Machine-learning estimates, not calculations

Crystal; Method; Remark; Ideal work of separation [J/m²]
Ir(111) with a Mo₅Si₃(110) overlayer; surrogate r2SCAN+rVV10; -; 5.3
Nb₅Te₄(110) with a BaAg₂(011) overlayer; surrogate r2SCAN+rVV10; -; 0.9
SrTl(110) with a Ti₅Se₄(110) overlayer; surrogate r2SCAN+rVV10; -; 1.1
P-3m1 ZrTe2(0001) on R-3m Cs2O(0001); surrogate r2SCAN+rVV10; this method failed a lab check: work of separation; 0.5
Ba₃As₂O₈(01-15) with a Cu(100) overlayer; surrogate r2SCAN+rVV10; this method failed a lab check: work of separation; 0.9
HgCdTe₂(001) [zincblende (100)] with a RuO₂(110) overlayer; surrogate r2SCAN+rVV10; this method failed a lab check: work of separation; 0.6
Fe₂B(001) with a Cu(100) overlayer; surrogate r2SCAN+rVV10; -; 4.3
TaP(101) with a Cu(111) overlayer; surrogate r2SCAN+rVV10; -; 3.1